# Predictions of a model fitted to DFT for possibly hypothetical materials

Ba9Te6PbBr6 (space group P2/m) was studied in ML-r²SCAN+rVV10, where its predicted energy gap equals 0.81 eV.
Within ML-r²SCAN, the (010) surface of Al2Cd2Hg2Te7 (space group Ccc2) (from the bulk band edges) is found to have a VBM depth below vacuum of 5.35 eV.
Within ML-r²SCAN+rVV10 with HSE06 band edges, Sn-terminated SrSnO3 (010) (orthorhombic perovskite structure) covered by Cu (001) is found to have a barrier height ΦBn of 0.92 eV.
Within ML-r²SCAN with HSE06 band edges, the Cl_O defect in 1:2 ordered perovskite barium magnesium niobate (defect formation energy minimized over growth conditions) (remark: further charges may be stable) is found to have a defect formation energy E^f for a mid-gap Fermi level of 1.00 eV.